Surrogate-model predictions

We ran ML-r2SCAN+rVV10 on P3̄m1 Ta₂C(101̄0) on a Cmcm Y₃Ge₄(001) substrate and found that its work of interfacial separation is 3.44 J m⁻².
We ran ML-r2SCAN+rVV10 on I4/mcm CoSn₂(100) on a P6₃/mmc Tb(0001) substrate and found that its work of interfacial separation is 3.11 J m⁻².